# Learned estimates of DFT results (not first-principles results)

Calculations on InAsS (space group Pnma, No. 62) with ML-r²SCAN and r²SCAN+rVV10 yield an ε_s of 12.

Calculations on Ta₂Hf₄KN₉ (space group C2/m, No. 12) with ML-r2SCAN yield an ε_s of 27.

Calculations on AuPt₂Hf₂Sb (space group I4̄, No. 82) with ML-r2SCAN yield an ε_s of 22.

Calculations on Cs₃SbTe₃ (space group P2₁3, No. 198) with ML-r²SCAN and r²SCAN+rVV10 yield an ε_s of 8.

Calculations on Cu₈BSe₃I₂O₉ (space group Cc, No. 9) with ML-r2SCAN yield an ε_s of 12.

Calculations on CsSrFeF6 (space group Imma) with ML-r²SCAN+U+rVV10 and HSE06 yield an ε_s of 9.

With ML-r²SCANh, we obtain for Sr4HgTe5 (space group R3m) an ε_s of 12.

Calculations on NiMn₅Ta₄Mg₆O₂₂ (space group Cm, No. 8) with ML-r²SCAN+U and HSE06 yield an ε_s of 16.

With ML-r²SCANh, we obtain for Zn2GeSiP4 (space group I-4) an ε_s of 11.

With ML-r²SCAN and r²SCAN+rVV10, we obtain for PtAs2S6 (space group C2) an ε_s of 11.

Calculations on Ni₄Sc₃Sr₁₀O₂₁ (space group C2/c, No. 15) with ML-r²SCAN+U yield an ε_s of 17.

With ML-r²SCAN and r²SCAN+rVV10, we obtain for GaInTe₅ (space group I4/m, No. 87) an ε_s of 27.

With ML-r²SCAN+U and HSE06, we obtain for Cr₂PdF₈ (space group P1̄, No. 2) an ε_s of 5.7.

Calculations on SrF4 (space group P21/m) with ML-r2SCAN yield an ε_s of 15.

With ML-r²SCAN and r²SCAN+rVV10, we obtain for ZnKN (space group P6̄m2, No. 187) an ε_s of 10.

With ML-r2SCAN, we obtain for Zr₃TeO₈ (space group P1̄, No. 2) an ε_s of 24.

With ML-r2SCAN, we obtain for cesium sodium yttrium fluoride (Cs₂NaYF₆) (space group P2₁, No. 4) an ε_s of 8.

With ML-r²SCANh, we obtain for ZrSc₂O₅ (space group Cmc2₁, No. 36) an ε_s of 13.

With ML-r²SCAN and r²SCAN+rVV10, we obtain for ZrSc₂K₂Se₆ (space group C2/m, No. 12) an ε_s of 16.

Calculations on BaSr₂As₂O₈ (space group R3̄m, No. 166) with ML-r2SCAN yield an ε_s of 19.

With ML-r²SCAN and r²SCAN+rVV10, we obtain for Ag₂Ba₃S₄ (space group C2/m, No. 12) an ε_s of 14.

Calculations on gallium molybdate (Ga₂Mo₃O₁₂) (space group P31m, No. 157) with ML-r2SCAN yield an ε_s of 7.

Calculations on CoK₂F₆ (space group Fm3̄m, No. 225) with ML-r²SCAN+U and HSE06 yield an ε_s of 4.7.

With ML-r²SCAN and r²SCAN+rVV10, we obtain for PdWSeS₃ (space group P3m1, No. 156) an ε_s of 11.

Calculations on BaYCuTe2Se (space group Cmcm) with ML-r²SCAN and r²SCAN+rVV10 yield an ε_s of 15.

With ML-r2SCAN, we obtain for Li₂NaKTeS (space group P1̄, No. 2) an ε_s of 9.

With ML-r²SCANh, we obtain for Zn₂Li₂SiSeS₄ (space group I4/mmm, No. 139) an ε_s of 8.

Calculations on IrNiKF₆ (space group Imma, No. 74) with ML-r²SCAN+U and HSE06 yield an ε_s of 5.8.

Calculations on Ta₂ZnN₄ (space group P4₁2₁2, No. 92) with ML-r²SCAN+rVV10 yield an ε_s of 67.

With ML-r²SCANh, we obtain for Zr₂SrN₄H₂ (space group Cc, No. 9) an ε_s of 20.

With ML-r2SCAN, we obtain for Cs₆Rb₂H₁₆PdPt₃ (space group P6₃/mmc, No. 194) an ε_s of 8.

Calculations on ZnAl2S3Se (space group P1) with ML-r²SCAN and r²SCAN+rVV10 yield an ε_s of 8.